Output of a DFT surrogate for known or invented materials (not simulated directly).

Within ML-r²SCAN, Si3WN6 in P63/mmc (at 300 K) is found to have an isotopically pure lattice thermal conductivity of 105 W/m-K.
trigonal Rh2Ce2SbP in P3m1 was studied in ML-r²SCAN, where its enthalpy of formation equals -1.22 eV per atom.